Estimated by a model fitted to DFT

| Compound | Method | Remark | Result |
|---|---|---|---|
| cubic GeTe(100)/MgSe2(100) | surrogate r2SCAN+rVV10 | - | interface separation energy 0.36 J/m^2 |
| TiSi2(010) [Cmcm]/NiSi3P4(102) | surrogate r2SCAN+rVV10 | this method failed a lab check: work of separation | interface separation energy 2.45 J/m^2 |
| CaSe(100)/Hf2N2S(0001) | surrogate r2SCAN+rVV10 | - | interface separation energy 0.66 J/m^2 |
| Al(001) on HfGeO4(112) (scheelite structure) | surrogate r2SCAN+rVV10 | this method failed a lab check: a work of adhesion's change between two substrates | work of interfacial separation per unit area 1.95 J/m^2 |
| AgMg(110) in contact with C-terminated W2C(110) (ζ-Fe2N type) | surrogate r2SCAN+rVV10 | this method has passed no lab check, and failed one on pairs that react | work of interfacial separation per unit area 2.18 J/m^2 |
| Er(10-11)/HoTl(110) | surrogate r2SCAN+rVV10 | - | interface separation energy 2.26 J/m^2 |
| Gd2BiO2(001)/YPt2(110) | surrogate r2SCAN+rVV10 | - | interface separation energy 2.89 J/m^2 |
| Ir2P(110)/Cu3Au(110) | surrogate r2SCAN+rVV10 | - | interface separation energy 3.51 J/m^2 |